1. HgCr₂PaO₆ [P1]: ML-r²SCAN+U shifted to the HSE06 gap Abbe number 11.4
2. WO₂F₂ [Cmcm]: ML-r²SCAN+rVV10 shifted to the HSE06 gap Abbe number 29.2
3. PbSb2O4 [P42/mbc]: ML-r²SCAN shifted to the HSE06 gap Abbe number 15.7
4. Cs₄PoO₄ [P1̄]: ML-r²SCAN+rVV10 shifted to the HSE06 gap Abbe number 17.1
5. β-BaAlF₅: ML-r²SCAN shifted to the HSE06 gap Abbe number 112
6. Ge₂₄H₃₁RbN₄O₁₆ [P1̄]: ML-r²SCAN+rVV10 shifted to the HSE06 gap Abbe number 20.1
7. CH₆BeCl₃P [Pc]: ML-r²SCAN+rVV10 shifted to the HSE06 gap Abbe number 51.4
8. Cs₂BaNb₂O₇ [C2/m]: ML-r²SCAN shifted to the HSE06 gap Abbe number 27.5
9. Ca₂Sb₂WO₁₀ [R3m]: ML-r²SCAN shifted to the HSE06 gap Abbe number 26.8
10. PH₄ZrSnF₇ [Pmna]: ML-r²SCAN shifted to the HSE06 gap Abbe number 31.2
11. Na2UCl5F [Cm]: ML-r²SCAN+U shifted to the HSE06 gap Abbe number 37.8
12. Li2ZnGeO4 [I-4]: ML-r²SCAN shifted to the HSE06 gap Abbe number 46.4